Properties predicted by machine learning for real and hypothetical materials (not calculations):

- Ge3WN4 (space group P3m1): ML-GGA-PBEsol phonon-limited resistivity at 300 K 23.4 μΩ cm
- rhombohedral Sc5Li4O (space group R-3m, No. 166): ML-r2SCAN meta-GGA phonon-limited resistivity at 300 K 82 μΩ cm